LaAl3Te6(010) [P-1, #2]
functional: ML-r2SCAN+rVV10
ionization potential: 5.57 eV

K2MgGe(010) [Cmcm, #63]
functional: ML-r2SCAN
WF: 1.78 eV